Surrogate-model predictions

We ran ML-predicted r²SCAN+rVV10 on Cu(100) on Rb2SnCl6(111) (remark: this method failed a lab check: work of separation) and found that its interface separation energy is 0.97 J m-2.
When Ba5Nb4O15(0001) on RbTmO2(0001) is calculated with ML-predicted r²SCAN+rVV10, the interface separation energy is 0.7 J m-2.
We ran ML-predicted r²SCAN+rVV10 on I4/mmm ZrH2(101) on P4/mmm CuAu(101) and found that its interface separation energy is 2.4 J m-2.
When Ni(111) on B-ended TiB2(0001) (aluminium diboride structure) is calculated with ML-predicted r²SCAN+rVV10 (remark: this method has passed no lab check, and failed one on pairs that react), the work of interfacial separation per unit area is 5.3 J m-2.